Estimates from a network trained on simulations for possibly hypothetical materials (not calculations).

Hf1 O6 Ti1 Zr1 [P321] by ML-r²SCAN → estimated band gap E$_g$ 3.7 eV